ML estimates for real and hypothetical materials (not calculations).

ML-r2SCAN+rVV10 predicts that glassy Zn–Ge–Zr–O (24.5 at.% Zn, 12.9 at.% Ge, 4.1 at.% Zr and 58.5 at.% O) (remark: a learned potential made the glass) has an E_form of -1.90 eV atom⁻¹.
ML-r2SCAN+rVV10 gives amorphous La43Al39Ir18 oxide (remark: a learned potential made the glass) an E_form of -3.15 eV atom⁻¹.
ML-r2SCAN+rVV10 gives glassy Si–Ca–Mg–O (19.4 at.% Si, 16.9 at.% Ca, 4 at.% Mg and 59.7 at.% O) (remark: a learned potential made the glass) an E_form of -3.19 eV atom⁻¹.
ML-r2SCAN+rVV10 predicts that glassy La–W–Y–Ta–O (24.5 at.% La, 5.4 at.% W, 4.3 at.% Y, 1.8 at.% Ta and 64 at.% O) (remark: a learned potential made the glass) has an E_form of -3.48 eV atom⁻¹.
ML-r2SCAN+rVV10 gives glassy Si–Sr–O–N (32.8 at.% Si, 12.1 at.% Sr, 9.4 at.% O and 45.7 at.% N) (remark: a learned potential made the glass) an E_form of -1.52 eV atom⁻¹.
ML-r2SCAN+rVV10 predicts that amorphous Lu75Nb20Si5 oxide (remark: a learned potential made the glass) has an E_form of -3.54 eV atom⁻¹.
ML-r2SCAN gives melt-quenched amorphous WSi (atomic ratio W:Si = 69:31) (remark: a learned potential made the glass) an E_form of 0.16 eV atom⁻¹.
ML-r2SCAN+rVV10 gives amorphous Ge87Al13 oxide (remark: a learned potential made the glass) an E_form of -1.87 eV atom⁻¹.
ML-r2SCAN+rVV10 predicts that glassy Ge–Sn–Si–O (15.7 at.% Ge, 9.7 at.% Sn, 8 at.% Si and 66.7 at.% O) (remark: a learned potential made the glass) has an E_form of -1.96 eV atom⁻¹.
ML-r2SCAN+rVV10 gives glassy SeO (atomic ratio Se:O = 74:26) (remark: a learned potential made the glass) an E_form of -0.16 eV atom⁻¹.
ML-r2SCAN+rVV10 predicts that glassy AsTeS (atomic ratio As:Te:S = 7:82:11) (remark: a learned potential made the glass) has an E_form of 0.12 eV atom⁻¹.
ML-r2SCAN+rVV10 predicts that glassy Si–Zr–O–N (34.9 at.% Si, 3 at.% Zr, 34.1 at.% O and 27.9 at.% N) (remark: a learned potential made the glass) has an E_form of -2.05 eV atom⁻¹.
ML-r2SCAN gives melt-quenched amorphous CoZr (atomic ratio Co:Zr = 85:15) (remark: a learned potential made the glass) an E_form of 0.00 eV atom⁻¹.
ML-r2SCAN+rVV10 gives amorphous Sb46Ge18Pb14Se22 (remark: a learned potential made the glass) an E_form of -0.04 eV atom⁻¹.
ML-r2SCAN+rVV10 gives glassy SeS (atomic ratio Se:S = 94:6) (remark: a learned potential made the glass) an E_form of 0.10 eV atom⁻¹.
ML-r2SCAN+rVV10 predicts that glassy Ta–Ti–Nb–Ba–O (17.4 at.% Ta, 6.7 at.% Ti, 4.3 at.% Nb, 2.1 at.% Ba and 69.6 at.% O) (remark: a learned potential made the glass) has an E_form of -3.10 eV atom⁻¹.